CaNiSbN [P4/nmm] was studied in ML-r2SCAN, where its imaginary part of the interband dielectric function at 0.5 eV equals 28.3.
Ta₃Ga₅ [I4/mmm] was studied in ML-r2SCAN, where its imaginary part of the interband dielectric function at 0.5 eV equals 60.
VCrSi₄ [P2] was studied in ML-r2SCAN, where its imaginary part of the interband dielectric function at 0.5 eV equals 23.0.
Within ML-r2SCAN, Sc₄SiB₄S [P6̄m2] is found to have an imaginary part of the interband dielectric function at 0.5 eV of 28.1.